Surrogate-model predictions

Calculations on Mg replacing Hf neighboring Be replacing Hf in monoclinic HfO₂ with ML-predicted DFT-HSE06 yield a binding energy (positive if they attract) (between neutral defects) of 1.46 eV. Calculations on S replacing C neighboring B replacing Si in 3C-SiC (space group F4̄3m, #216) with surrogate DFT-HSE06 yield a binding energy (positive if they attract) (Fermi level at the valence band's top) of 1.7 eV.